Estimated by a model fitted to DFT

film of tetragonal FePt(001) on loellingite FeAs2(010) by ML-predicted r2SCAN+rVV10 (remark: this method failed a lab check: work of separation) => work of separation 2.99 J/m²
film of cubic ScPt(110) on cubic TaC(100) by ML-predicted r2SCAN+rVV10 => work of separation 2.58 J/m²
Cd(0001) coating on orthorhombic perovskite-type LaInO3(001) by ML-predicted r2SCAN+rVV10 (remark: this method failed a lab check: a work of adhesion's change between two substrates) => work of separation 0.72 J/m²
film of α-Pt2Si(101) on orthorhombic AgCuS(100) by ML-predicted r2SCAN+rVV10 (remark: this method failed a lab check: work of separation) => work of separation 1.54 J/m²
Pm-3m ThRh3(100) on I-42d MgSiAs2(001) by ML-predicted r2SCAN+rVV10 (remark: this method failed a lab check: work of separation) => work of separation 4.28 J/m²
film of cubic TiW(100) [bcc (100)] on cubic BaO(100) by ML-predicted r2SCAN+rVV10 (remark: this method failed a lab check: work of separation) => work of separation 1.37 J/m²
film of rock-salt LuN(100) on cubic SrTiO3(110) by ML-predicted r2SCAN+rVV10 => work of separation 1.27 J/m²
Pm-3m CsCl(110) on P21/m TiS3(001) by ML-predicted r2SCAN+rVV10 => work of separation 0.25 J/m²